Neural-network predictions for materials that may not exist (not calculations)

ML-r²SCAN+rVV10 with HSE06 band edges run on orthorhombic Pa₃Li₃Na₄K₂S₁₂ in P2₁2₁2₁, nitrogen incorporated on the sulfur sublattice, in the growth environment that most promotes this defect (remark: further charges may be stable) finished: formation energy with Fermi level in mid gap = 2.00 eV
ML-r²SCAN+rVV10 run on Sc(0001) on a TiSi₂(111) (C49 type) substrate (remark: this method failed a lab check) finished: work of separation = 3.41 J/m²
ML-r²SCAN+D3 run on amorphous As-Te-Ga (38 at.% Te and 5 at.% Ga, balance As) (remark: a learned potential made the glass) finished: formation energy = 0.08 eV/atom
ML-r²SCAN+U, with HSE06's ε∞ run on Gd3NbO6 in P-1 finished: static dielectric constant = 17.6
ML-r2SCAN meta-GGA run on rhombohedral ZnAu₂PtSc₄ in R-3m finished: shear modulus = 41.7 GPa
ML-HSE06 hybrid DFT run on orthorhombic AgKS in Pnma, silver interstitial (remark: further charges may be stable) finished: transition level above valence band (+1/0) = 2.26 eV
ML-r²SCAN with HSE06 band edges run on rhombohedral InAl₃Te₆ in R3, indium-on-aluminum antisite defect, in the growth environment that most promotes this defect (remark: further charges may be stable) finished: formation energy with Fermi level in mid gap = 0.07 eV
ML-r²SCAN+rVV10 run on TiAl(101) on TiC(001) (rock salt structure) (remark: this method failed a lab check) finished: work of separation = 3.03 J/m²
ML-G0W0 with spin-orbit coupling run on Ag2GaAlTe4 in Pmn21 finished: predicted band gap = 1.28 eV
ML-HSE06 + SOC run on ZnCdSe (Zn fraction 0.375)/InAlP (In fraction 0.8125), pseudomorphic on GaAs(001) (remark: this method failed a lab check) finished: electron barrier from the first layer into the second = 0.52 eV
ML-r2SCAN meta-GGA run on orthorhombic CuPd₃Sc₄ in Pmm2 finished: shear modulus = 29.7 GPa
ML-r²SCAN+rVV10 run on monolayer SnS2 on Os(10-10) finished: unrelaxed work of separation = 6.84 J/m²